Within ML-r²SCAN, Cs₂TeOF₄ (#63) is found to have an effective mass of electrons of 2.1 m₀. Within ML-HSE, FeTi₄Te₈ (iron titanium telluride) (#12) is found to have an estimated bandgap of 0.0 eV. Within ML-r2SCAN with HSE06 band edges, GaN(10-10) covered by TiAl (remark: this method failed a lab check) is found to have an n-type Schottky barrier height of 0.6 eV. Within ML-r²SCAN, Si₇TcO₁₆ (#1) is found to have an elastic shear modulus of 32 GPa.